Formula	Symmetry	Case	Theory	Remark	Result
Ta9Gd7O32	P-1	-	ML-r2SCAN+U	-	formation energy -3.5 eV per atom
Zr6Rh7Ga16	Fm-3m	-	ML-r2SCAN	-	bulk modulus 150 GPa
MgPdAl2In4	I-42m	-	ML-HSE06	-	estimated band gap 0.0 eV
Cr4N	Fdd2	interstitial N diffusion, path: the easiest	ML-r2SCAN on a learned potential's paths	-	migration barrier 1.7 eV
amorphous Hf50La40Ti10 oxide	-	-	ML-r2SCAN+rVV10	a learned potential made the glass	Young's modulus 109 GPa
Ca12SiAgTe10	R-3m	-	ML-r2SCAN+rVV10	-	bulk modulus 41 GPa
amorphous Si75C25 at 2.637 g/cm³	-	-	ML-r2SCAN	a learned potential made the glass	static dielectric constant 18
Ca4SiN4	P21/c	Nd on Ca's site, in the growth that favours it most	ML-r2SCAN with HSE06 band edges	further charges may be stable	formation energy with Fermi level in mid gap -0.3 eV
HfFe2O2	I4/mmm	-	ML-r2SCAN	-	bulk modulus 183 GPa
SrSe2	C2/c	F_Se	ML-HSE06	further charges may be stable	transition level above valence band (0/-1) 0.5 eV
NbNi	Imma	(110) surface plane	ML-r2SCAN	-	work function 4.2 eV
Pb3(AsO4)2	C2/c	(001) surface plane	ML-r2SCAN+U	-	surface energy 0.3 J/m²